Source of all values: a machine-learned model estimating the named method's output, not calculations or measurements. Some random noise has been added.

In this work, the pair dissociation energy (energy needed to split the neutral pair into isolated neutral defects) for an extra Cl atom between lattice sites in the first coordination shell of the Sr-on-Ti substitution in anatase TiO2 at the ML-predicted HSE06 level is 1.54 eV.
ML-predicted r2SCAN predicts the solute segregation energy (energy with the dopant at its preferred interface site less that with it in the semiconductor) for the Ni2Ga3/Si(001) interface with the In_Si substitutional defect (remark: an idealized interface) to be -1.0 eV.
The table lists the ML-predicted r2SCAN segregation energy per dopant atom for a single Mg atom replacing Si placed at the Mo3Ge-on-SiGe(110) interface (remark: an idealized interface) as -1.6 eV.
ML-predicted r2SCAN+rVV10 | Ru(0001) in contact with HfO2(001) (tetragonal zirconia structure) across an interface containing N at a dose of 2.6e14 cm^-2 (remark: this method failed a lab check: a work of adhesion's change between two substrates) | relaxed separation work (lower of the values for leaving the impurity on the film or on the substrate) | 1.5 J/m2
This section concerns GeO2 (P3121) with interstitial H sitting right next to Sc substituting for Ge (remark: all defects neutral), whose binding energy in ML-predicted HSE06 is about 4.4 eV.
Turning to the 1NN complex of the Pt_Ge substitutional defect with Re substituting for Ge in SiGe (remark: all defects neutral), the ML-predicted HSE06 pair binding energy amounts to about 0.4 eV.
The short answer is that the ML-predicted HSE06 binding energy (separated minus paired, all defects neutral) for C on the Ga sublattice with the Pt_Ga substitutional defect as its nearest neighbour in In0.5Ga0.5As, with In and Ga in alternate (001) planes (the real alloy is mostly random) is 0.6 eV.
For the defect-pair binding energy (all species neutral, positive for attraction) for one Co atom in an interstitial position as a nearest neighbour of one F atom in place of a host O atom in bixbyite In2O3, the ML-predicted HSE06 value is -0.26 eV.
Note that the ML-predicted r2SCAN segregation energy per atom (most stable interface position minus a position inside the semiconductor) for Zn occupying one Ge site where Mo3Ge meets Ge(110) (remark: an idealized interface) is -0.9 eV.
The short answer is that the ML-predicted r2SCAN relaxed separation work (lower of the values for leaving the impurity on the film or on the substrate) for Ir(001) deposited over N at a dose of 1.2e15 cm^-2 on antifluorite-type Na2O(111) (remark: not checked against measurements) is about 0.1 J/m2.
As for a single Ga atom replacing Ge as a nearest neighbour of Pd on the Ge sublattice in SiGe, ordered as zinc blende (the real alloy is random), the neutral complex binding energy with ML-predicted HSE06 comes out at about 0.3 eV.
